Machine-learning estimates, not calculations

We ran ML-r2SCAN+rVV10 on WC(11-20) on a Mo(110) substrate and found that its work of separation is 5.4 J m-2.

We ran ML-r2SCAN+rVV10 on Ir(111) on a TaN(11-20) [P-6m2] substrate and found that its work of separation is 4.3 J m-2.

When HoRh(110) on a NiSb(10-10) substrate is calculated with ML-r2SCAN+rVV10, the work of separation is 2.2 J m-2.

When WSi2(001) on a SrMg2As2(0001) substrate is calculated with ML-r2SCAN+rVV10 (remark: this method failed a lab check: work of separation), the work of separation is 1.3 J m-2.